Output of a DFT surrogate:

AlRu₄FeMnSb (No. 123) by ML-r²SCAN → estimated band gap 0.0 eV